Values estimated by a neural network.

When KMo₃N₄ in P3̄m1 is calculated with ML-PBEsol+U (remark: without LO-TO splitting), the highest phonon wavenumber at q = 0 (without LO–TO splitting) is 689 1/cm. When the La₃MgGa₂ (001) surface in P4/mmm is calculated with ML-DFT (r2SCAN), the WF is 3.5 eV. We ran ML-r²SCAN+rVV10 on P63/mmc Sm(0001) on Im-3m Ta(110), fit 2 (remark: this method failed a lab check) and found that its work of separation W_sep is 3.1 J m-2. When a-Ta₀.₄₈La₀.₂₈Zr₀.₂₄O₂.₁ is calculated with ML-r²SCAN+rVV10 (remark: a learned potential made the glass), the E is 97 GPa. When the GeSe(100) [Pnma]/Ge₂Sb₂Te₅(0001) [P3̄m1] heterointerface is calculated with ML-r²SCAN+rVV10 with HSE06 band edges, the barrier height for holes going from GeSe to Ge₂Sb₂Te₅ is -0.2 eV. We ran ML-r²SCAN+rVV10 on NaSnBr3 in R3c and found that its G is 4.8 GPa. We ran ML-DFT (PBEsol) on the Ba₃Nb₂O₈ (101̄1) surface in R3̄m and found that its surface energy σ is 0.6 J m-2. We ran ML-r²SCAN with HSE06 band edges on a Ca-on-Sn antisite defect in SrCaSn₂S₄ in P2/m (in the growth limit that most favours this defect) (remark: further charges may be stable) and found that its defect formation energy with EF halfway between the VBM and CBM is -0.1 eV. When a-Zn₀.₅₃Mg₀.₁₈W₀.₁₅In₀.₁₄O₁.₃₇ is calculated with ML-r²SCAN+rVV10 (remark: a learned potential made the glass), the E is 89 GPa. We ran ML-hybrid DFT (HSE06) on CuAuAl₂O₄ in P6̄m2 and found that its electronic dielectric constant is 5.7. We ran ML-DFT (r2SCAN) on Ti2MoHg in P4/mmm and found that its room-temperature resistivity is 27 uOhm cm. We ran ML-r²SCAN+rVV10 on AgCrSnS₃ in P2₁/m and found that its effective mass of electrons is 1.7 m0. We ran ML-r²SCAN+rVV10 with HSE06 band edges on P63mc MoN(10-10) on Fd-3m Co3O4(100) (remark: this method failed a lab check) and found that its n-type barrier height is 1.3 eV. We ran ML-r²SCAN+D3 on a-Ge₀.₃₆As₀.₀₇Te₀.₅₇ (remark: a learned potential made the glass) and found that its per-atom formation energy is 0.1 eV/atom. We ran ML-DFT (r2SCAN) on La2GaSi2 in Immm and found that its compression modulus is 71 GPa. We ran ML-r²SCAN with HSE06 band edges on In on Au's site in BaCaAuSb in F-43m (remark: further charges may be stable) and found that its ε(-/0) − Ev is 0.4 eV.